Learned estimates of DFT results for materials that may not exist:

When tetragonal CaCu16Be7HfSi7Te32 (P-42m) is calculated with ML-HSEsol, the predicted band gap is 1.06 eV.

We ran ML-r2SCAN+rVV10 on rhombohedral BaGeF6(11-20)/cubic Ar(111) (remark: this method failed a lab check) and found that its work of separation is 0.16 J/m².

We ran ML-r2SCAN+U on NdY3Cr4O12 (Pm) and found that its bulk modulus is 203 GPa.

When amorphous As3Se83Si14 is calculated with ML-r2SCAN+rVV10 (remark: a learned potential made the glass), the density is 3.86 g/cm³.

When cubic HfWCr4 (F-43m) is calculated with ML-DFT-r2SCAN, the plasma frequency is 3.93 eV.

When NiAl(110) bonded to PbWO4(101) is calculated with ML-r2SCAN+rVV10 with HSE06 band edges, the electron barrier is 1.74 eV.

We ran ML-PBEsol with spin–orbit coupling on tetragonal KPdTe (P4/nmm) and found that its resistivity at 300 K is 52 μΩ cm.

We ran ML-r2SCAN with HSE06 band edges on Yb3Si5/4H-SiC(000-1) (remark: this method failed a lab check) and found that its electron barrier is 2.16 eV.

We ran ML-DFT-r2SCAN on Sr3La4Cu2Si13Ni7 (P4mm) and found that its plasma frequency is 3.71 eV.

We ran ML-DFT-r2SCAN on trigonal Yb3P6O6N8 (P-3) and found that its shear modulus is 49 GPa.

We ran ML-DFT-r2SCAN on a dilute solid solution of tellurium in 3C-metallic silver and found that its heat of solution from its element is 0.27 eV.

When the tetragonal ordered Sr0.8Ba0.2O (0 0 1) surface (I4/m) (from the bulk band edges) is calculated with ML-DFT-r2SCAN, the ionization potential is 3.68 eV.